Task: estimate the ML-r2SCAN+rVV10 result for single-layer arsenene/TaN (110).
Answer: work per unit area to rigidly separate the interface 3.05 J/m^2

Task: estimate the ML-DFT (r2SCAN) result for the RhGaO₃(001) surface (space group Pnma).
Answer: ionization energy 5.47 eV

Q: What does an ML model of a dielectric-dependent hybrid with spin–orbit coupling give for β-Al1.5Ga0.5O3/β-Al1.25Ga0.75O3 on β-Al0.5Ga1.5O3(−201) (remark: this method failed a lab check)?
A: The E_v(first layer) - E_v(second layer) is -0.08 eV.

Q: What does ML-hybrid DFT (HSE06) give for the nickel metasilicate(101̄1) surface (space group R3̄) (from the bulk band edges)?
A: The ionization energy is 8.68 eV.

Task: estimate the ML-hybrid DFT (HSE06) result for SrRu₂Au₄ (space group I4/mmm).
Answer: estimated band-gap energy 0.00 eV

Q: What does ML-DFT (r2SCAN) give for Bi₉RhZn₂ (space group P4/mmm)?
A: The bare plasma frequency ω_pl is 4.30 eV.

Q: What does ML-DFT (r2SCAN) give for the Sc₄AsS₃(221) surface (space group Pm3̄m)?
A: The specific surface energy is 0.94 J/m^2.

Task: estimate the ML-r2SCAN+D3 result for amorphous arsenic-antimony-selenium (5 at.% As, 21 at.% Sb and 74 at.% Se) (remark: a learned potential made the glass).
Answer: estimated E_g excluding tail states 1.08 eV

Task: estimate the ML-r2SCAN+rVV10 with HSE06 band edges result for AgGaTe₂ (110) covered by ScAl₃ (100) (remark: this method failed a lab check).
Answer: Schottky barrier height for electrons 0.35 eV

Q: What does ML-r2SCAN+U give for MgMn2(PO4)2 (space group P-1)?
A: The shear modulus is 38.5 GPa.

Q: What does ML-DFT (r2SCAN) give for LaY₃ (space group R3̄m)?
A: The bare plasma frequency ω_pl is 2.32 eV.

Task: estimate the ML-DFT (r2SCAN) result for a crystalline Ti₃ZrN₄/HfO₂ stack, with 7 O/nm² at the interface (remark: a learned potential made the glass; this method failed a lab check).
Answer: WF_eff 5.02 eV

Task: estimate the ML-DFT (r2SCAN) result for KCuBiAsS₄ (space group Cmc2₁) (at 300 K).
Answer: phonon thermal conductivity of the isotopically pure crystal 0.68 W/mK

Q: What does ML-r2SCAN+rVV10 give for Cu₂Mo₂Te₅ (space group P2₁/m)?
A: The bare plasma frequency ω_pl is 1.41 eV.

Task: estimate the ML-r2SCANh result for H₈PdPbC₈O₁₂ (space group P2₁) (remark: without LO-TO splitting).
Answer: highest-frequency Γ mode without LO–TO splitting 3610 1/cm

Task: estimate the ML-DFT (r2SCAN) result for BeTa₂Sb₂O₉ (space group C2/c).
Answer: ε_∞ 4.96